Surrogate-model predictions

surrogate HSE06 hybrid DFT run on sapphire (alumina), nearest-neighbor S_O–W_Al pair (remark: shallow levels aren't counted) finished: (0/-1) thermodynamic transition level above the valence band edge = 6.42 eV